Approximate values from a learned model for materials that may not exist (not first-principles results):

Formula, Space group, Case, Functional, Remark, Result
monoclinic Cs₂Au₂Te₃, C2/c, -, ML-r²SCAN+rVV10, without LO-TO splitting, highest optical phonon frequency at Γ 183 cm^-1
orthorhombic NaLiAg₂B₂O₅, Cmcm, -, ML-DFT-r2SCAN, without LO-TO splitting, highest optical phonon frequency at Γ 1364 cm^-1
orthorhombic CaBAsS₄, Pnma, -, ML-r²SCAN and r²SCAN+rVV10, -, static k value 9.6
glassy Si₀.₅₃Ti₀.₄₇O₁.₈₃N₀.₁₂, -, -, ML-DFT-r2SCAN, a learned potential made the glass, energy of formation per atom -2.82 eV atom⁻¹
orthorhombic Cr₇SnP₃O₁₂F₁₀, Cmc2₁, -, ML-DFT-HSE06, -, optical dielectric constant 2.98
monoclinic MgH₂C₆O₄S, C2/c, -, ML-DFT-HSE06, -, optical dielectric constant 2.97
"crystalline Sr on Al₂O₃, with 7 interfacial O atoms per nm²", -, -, ML-DFT-r2SCAN, a learned potential made the glass; this method failed a lab check, effective work function (EWF) 3.19 eV
Sm5V2Bi, I4/mcm, -, "ML-r²SCAN, quasi-harmonic to first order", -, r2SCAN-calculated average linear thermal expansivity at T = 300 K 13.5 ppm/°C
Chevrel-phase DyMo₆Se₈, -, -, ML-r²SCAN+rVV10, without LO-TO splitting, highest optical phonon frequency at Γ 323 cm^-1
cubic Nb₂Co₂₁C₆, Fm3̄m, -, "ML-r²SCAN, quasi-harmonic to first order", -, r2SCAN-calculated average linear thermal expansivity at T = 300 K 9.6 ppm/°C
(210) orthorhombic La₃Si surface, Pnma, -, ML-DFT-r2SCAN, -, γ_surf 0.82 J m-2
orthorhombic AuGa₃, Pmm2, -, ML-DFT-r2SCAN, -, free-carrier plasma frequency 7.50 eV
glassy ZrO₂-SiO₂-Y₂O₃-B₂O₃ (molar ratio 49.7:34.7:9.8:5.8), -, -, ML-r²SCAN+rVV10, a learned potential made the glass, E 101 GPa
orthorhombic TeO₃, Pbcn, "O self-interstitial, growth conditions most conducive to defect formation", ML-r²SCAN with HSE06 band edges, further charges may be stable, defect formation energy at mid-gap 2.95 eV
BaLaTiRuO6, P2, -, ML-DFT-HSE06, -, estimated VBM–CBM gap 1.30 eV
monoclinic Sc₇Zn₈Sn₈Pt, C2/m, -, ML-DFT-HSE06, -, estimated VBM–CBM gap 0.00 eV
Bi(0001) coating on Ti-terminated CaTiO₃(010), -, -, ML-r²SCAN+rVV10 with HSE06 band edges, -, electron injection barrier 0.79 eV
"film of face-centered cubic Al(111) on β-Li₃Sb(100), fit 4", -, -, ML-r²SCAN+rVV10 with HSE06 band edges, this method failed a lab check, electron injection barrier 0.76 eV
Tc3InPd2Si3, Pmmn, (012) surface, ML-DFT-r2SCAN, -, γ_surf 1.76 J m-2
film of hexagonal YSi₂(112̄0) on B1 NaH(100), -, -, ML-r²SCAN+rVV10 with HSE06 band edges, this method failed a lab check, electron injection barrier 1.91 eV
MgAl2GeN4, Pmn21, -, ML-DFT-r2SCAN, -, compression modulus 187 GPa
orthorhombic Ca₂SnSe₄, Cmmm, evaluated at temperature T = 300 K, ML-r²SCAN+rVV10, -, phonon thermal conductivity of the isotopically pure crystal 4.5 W m⁻¹ K⁻¹
cubic Cu, Fm3̄m, Al as a dilute alloying solute, ML-DFT-r2SCAN, -, solution energy E_sol (elemental solute reference) -0.76 eV
CaSr2GaO4F, I4/mcm, F vacancy, ML-DD-RSH-CAM, further charges may be stable, (0/1+) CTL above the VBM 5.08 eV
monolayer PtSe2 on NbSe2, -, -, ML-r²SCAN+rVV10, -, work per unit area to rigidly separate the interface 0.31 J m-2
monoclinic Sr₂Ag₂US₆, C2/m, -, ML-r²SCAN+rVV10, -, compression modulus 39.8 GPa
(010) orthorhombic SrSn₂O₃ surface, Pcca, from the bulk band edges, ML-r²SCAN+rVV10, -, ionisation energy 5.60 eV
orthorhombic SrMg₈Al₂In, Immm, -, ML-DFT-r2SCAN, -, free-carrier plasma frequency 4.32 eV
tetragonal TaRh₄In₃, P4/mmm, -, ML-DFT-r2SCAN, -, free-carrier plasma frequency 3.97 eV
orthorhombic Mg₁₀TiB₃N₁₁, Cmcm, -, ML-DFT-r2SCAN, -, average electron effective mass 0.54 mₑ
Au₃Ag on Al₂O₃, -, -, ML-DFT-r2SCAN, a learned potential made the glass, unrelaxed W_ad 0.59 J m-2
Rb4ScTl2GaO8, I-4, -, ML-r²SCANh, -, static k value 10.9